* KTa2Mo2Si8N16 [Amm2], (140) surface: an ML model of the study of adsorption in HSE06+D4 (starting from r2SCAN's structures) O adsorption energy (HSE06+D4) 0.4 eV
* monoclinic ZrCo₃Si₄(012) surface [Pm, No. 6]: ML-RPBE RPBE adsorption energy of N -0.6 eV
* tetragonal Ta₄NbPt₄P₄(231) surface [I4/m, No. 87]: ML-r2SCAN meta-GGA oxygen adsorption energy calculated with the r²SCAN functional -1.8 eV
* orthorhombic Pu₂Ir(001) surface [Pnma, No. 62]: ML-RPBE RPBE adsorption energy of N -1.5 eV
* orthorhombic Y₆Rh₂Zn(100) surface [Immm, No. 71]: ML-RPBE RPBE adsorption energy of N -2.2 eV
* SnZr2O6 [C2/c], (110) surface: an ML model of the study of adsorption in HSE06+D4 (starting from r2SCAN's structures) adsorption energy E_ads of CO calculated using HSE06 with the D4 dispersion correction -0.6 eV
* monoclinic Na₂MnTiSe₄(10-1) surface [P2/m, No. 10]: ML-r2SCAN meta-GGA fluorine adsorption energy calculated with the r²SCAN functional -0.3 eV
* orthorhombic K₃Ti₂ON₃(121) surface [Pnma, No. 62]: an ML model of the study of adsorption in HSE06+D4 (starting from r2SCAN+rVV10's structures) adsorption energy E_ads of CO calculated using HSE06 with the D4 dispersion correction -1.5 eV
* ScGa2 [Cmcm], (111) surface: ML-r2SCAN meta-GGA NH₃ adsorption energy (r2SCAN) -1.0 eV
* orthorhombic Zr₆In₅Al(013) surface [Immm, No. 71]: an ML model of the study of adsorption in HSE06+D4 (starting from r2SCAN's structures) H adsorption energy (HSE06+D4) -1.1 eV
* rhombohedral CaSn(CoO₃)₂(01-12) surface [R-3, No. 148]: an ML model of the study of adsorption in HSE06+D4 (starting from r2SCAN's structures) adsorption energy E_ads of OH calculated using HSE06 with the D4 dispersion correction 0.9 eV
* orthorhombic Pd₅Ga₃(221) surface [Cmmm, No. 65]: an ML model of the study of adsorption in HSE06+D4 (starting from r2SCAN's structures) O adsorption energy (HSE06+D4) 0.8 eV
* rhombohedral UV₃Mo₄(0001) surface [R3m, No. 160]: ML-RPBE RPBE adsorption energy of N -2.1 eV
* tetragonal SrCa₂YRh(111) surface [P4/mmm, No. 123]: ML-r2SCAN meta-GGA fluorine adsorption energy calculated with the r²SCAN functional -3.2 eV
* tetragonal Mg₂As(101) surface [I4/mmm, No. 139]: ML-r2SCAN meta-GGA oxygen adsorption energy calculated with the r²SCAN functional -1.8 eV
* cubic La₃Ni(100) surface [I-43m, No. 217]: ML-BEEF-vdW, on RPBE's structures ΔE_ads of H* (DFT, BEEF-vdW) -0.8 eV
* Hf6NiAl2 [P-62m], (11-21) surface: an ML model of the study of adsorption in HSE06+D4 (starting from r2SCAN's structures) S adsorption energy (HSE06+D4) -3.9 eV
* Sc3GeO7 [C2221], (011) surface: ML-RPBE RPBE adsorption energy of O 2.4 eV
* tetragonal ScPt₆Cu(110) surface [P4/mmm, No. 123]: ML-RPBE RPBE adsorption energy of H -0.5 eV
* cubic Gd₃Co₅O₁₂(110) surface [Ia-3d, No. 230]: an ML model of the study of adsorption in HSE06 (starting from r2SCAN's structures) OH adsorption energy (HSE06) -0.2 eV
* ZrSnTe [I4/mmm], (101) surface: ML-r2SCAN meta-GGA oxygen adsorption energy calculated with the r²SCAN functional -1.2 eV
* cubic AuW(110) surface [Pm-3m, No. 221]: an ML model of the study of adsorption in HSE06+D4 (starting from r2SCAN's structures) H adsorption energy (HSE06+D4) -0.8 eV
* orthorhombic ZrTi₂Ge(130) surface [Cmcm, No. 63]: ML-RPBE RPBE adsorption energy of N -2.8 eV
* cubic Zr₂In₄BW₈(110) surface [Im-3m, No. 229]: an ML model of the study of adsorption in HSE06+D4 (starting from r2SCAN's structures) N adsorption energy (HSE06+D4) -2.4 eV